Predictions of a model fitted to DFT for materials that may not exist (not simulated directly)

Cu9Ti3Si16B2O50 (P-1)
functional: ML-r2SCAN+U+rVV10
B0: 70 GPa